Approximate values: calculated results with some random noise added.

With approximate HSE06, the metastable transition level below conduction band (+4/+3) for a pair made of O-site S and O-site F in baddeleyite-type HfO2 (remark: a level of F_O–S_O may be missing) is about 5.1 eV.
The transition level above valence band (-3/-4) that approximate PBE0 assigns to a pair made of O-site F and Be-site B in wurtzite BeO (remark: B_Be–F_O(-3) can rearrange into a lower defect; B_Be–F_O(-4) can rearrange into a lower defect; B_Be–F_O(-4) may not be converged; B_Be–F_O can rearrange into a lower defect) is about 8.46 eV.
With exchange and correlation described by approximate r2SCAN, the migration barrier (within the (0 0 1) plane) for H migration by the interstitial mechanism in MoS2 (P63/mmc, bulk 2H, charge +1) is about 0.39 eV.
Approximate r2SCAN | Cl migration by the vacancy mechanism in La2O3 (P-3m1, hexagonal, on O's site, paired with a vacancy of O, charge +1) (remark: If the spin changes on the way, to 2 unpaired electrons, the barrier in r2SCAN could be as low as 2.40 eV; If the spin changes on the way, to 2 unpaired electrons, the barrier in HSE06 could be as low as 2.57 eV) | top of the highest hop in which the guest moves | about 2.22 eV
Estimated binding energy (positive if they attract) (between neutral defects) for a pair made of N-site F and N-site F in GaN (approximate HSE06): about 1.36 eV.
We report the approximate HSE06 migration barrier (in all three dimensions) for In_{i} diffusion in ZnTe (q=+3) (remark: In r2SCAN a form with the displaced host atom further from the guest, or the host further rearranged, lies up to 0.9 eV below the lowest compact form) as 0.7 eV.
In the case of a pair made of Hf-site Mg and Hf-site In in m-HfO2 (remark: the host may rearrange around In_Hf–Mg_Hf(+1); the host may rearrange around In_Hf–Mg_Hf(0)), the transition level above valence band (+1/0) from approximate PBE0 is 0.57 eV.
Q: What is the approximate LDA (VASP, on a learned potential's structure, grain ang: 14, mesh ang: 45, relaxed ang: 10) segregation energy per defect for the Σ5(210) grain boundary of Rh doped interstitially with B at site 1? A: -1.37 eV.
Method: approximate r²SCAN+rVV10 with HSE06 band edges; property: hole barrier; structure: cubic ScPt (110) deposited on tetragonal ZnSnAs2 (110) (remark: this method failed a lab check: a barrier's change between two metals on one substrate); value: 1.02 eV.
The approximate HSE06 number for the binding energy (positive if they attract) (between neutral defects) of a pair made of the H interstitial and Al-site Ge in AlN is 3.3 eV.
As for a pair made of a Si vacancy and Si-site P in α-quartz SiO2, the binding energy (positive if they attract) (P_Si(+1) + v_Si(-1) → P_Si–v_Si(0)) with approximate PBE0 comes out at 2.66 eV.
The approximate r2SCAN migration barrier (in all three dimensions) for Pd_{i} diffusion in bixbyite Y2O3 (Ia-3, q=0) is about 0.40 eV.
With exchange and correlation described by approximate HSE06, the binding energy (positive if they attract) (between neutral defects) for Al on C's site next to S on C's site in C (Fd-3m) is 3.89 eV.
In approximate HSE06, the metastable transition level below conduction band (-3/-4) associated with Ga on Hf's site next to Y on Zr's site in HfZrO4 (Pc, an ordered alloy) (remark: Ga_Hf–Y_Zr(-4) can rearrange into a lower defect; some electrons of Ga_Hf–Y_Zr(-4) may be the host's own; the host may rearrange around Ga_Hf–Y_Zr(-4)) is about 0.13 eV.
For the electron barrier from the lower sheet into the upper of AlOCl/Mo0.25W0.75S2 bilayer, approximate r²SCAN+rVV10 with HSE06 band edges yields about 2.64 eV.
